Surrogate-model predictions

TeZn, Cᵢ migration, 2+ charge state by ML-predicted r²SCAN => migration barrier 0.74 eV
monoclinic O₂Zr [P2₁/c, No. 14], Hfᵢ migration, neutral charge state by ML-estimated r²SCAN => migration barrier 2.45 eV
GaN, Coᵢ migration, neutral charge state by surrogate r²SCAN => migration barrier 0.74 eV
BeO [P63mc], Pt migration by the interstitial mechanism, wurtzite, charge 0 by ML-r²SCAN => migration barrier 0.99 eV
ordered zinc-blende In₀.₅Ga₀.₅As [P4̄m2, No. 115], Tiᵢ migration, neutral charge state by estimated r²SCAN => migration barrier 0.86 eV
zircon-type HfO₄Si [I4₁/amd, No. 141], Mnᵢ migration, 2+ charge state by ML-estimated r²SCAN => migration barrier 0.41 eV
Si [Fd-3m], Sr migration by the vacancy mechanism, diamond-cubic, on Si's site, paired with a vacancy of Si, charge 0 by ML-estimated r²SCAN => migration barrier 2.41 eV
rutile GeO₂ [P4₂/mnm, No. 136], Seᵢ migration, 2+ charge state by estimated HSE06 => migration barrier 1.3 eV
bixbyite O₃Sc₂ [Ia3̄, No. 206], Asᵢ migration, 1- charge state by surrogate r²SCAN => migration barrier 1.27 eV
La2O3 [P-3m1], Co migration by the interstitial mechanism, hexagonal, charge +2 by estimated r²SCAN => migration barrier 1.06 eV
MgO, titanium–vacancy pair moving on the magnesium sublattice, 2- charge state by ML-r²SCAN => migration barrier 2.5 eV
zircon-type O₄SiZr [I4₁/amd, No. 141], Gaᵢ migration, 1+ charge state by ML-r²SCAN => migration barrier 0.21 eV